Surrogate-model predictions for possibly hypothetical materials (not first-principles results)

Ag1 Ge2 Mg5 in Imm2, No. 44 was studied in ML-DFT-r2SCAN, where its lightness (L*) equals 81.6.

Within ML-r²SCAN with spin–orbit coupling, Mo3 Se4 Te2 in Cm, No. 8 is found to have a band gap E_g including spin-orbit coupling (r2SCAN) of 0.66 eV.

Within ML-DFT-r2SCAN, I1 O6 Rb1 Si1 in P312, No. 149 (at 300 K) is found to have a κ_L of 7.9 W m⁻¹ K⁻¹.

The (010) surface of BaMo3O10 in P21/c was studied in ML-DFT-r2SCAN, where its mean in-plane tensile surface stress equals 0.31 N/m.